| compound | symmetry | system | theory | remark | result |
|---|---|---|---|---|---|
| Ba₄PtIn | P2₁/m | - | ML-DFT (r2SCAN) | - | bulk elastic modulus 17.8 GPa |
| Nb(110)/BaO-terminated cubic perovskite-type BaTiO₃(001) stack | - | - | ML-r²SCAN+rVV10 | this method failed a lab check | work of separation W_sep 1.03 J m⁻² |
| Ca₃TiO₅ | P4/mbm | neutral Vac_Ca center, Ca-rich limit | ML-r²SCAN+rVV10 | - | defect formation energy 8.01 eV |
| CeIr2 | Fd-3m | (331) surface | ML-DFT (r2SCAN) | - | E_vac − EF 3.47 eV |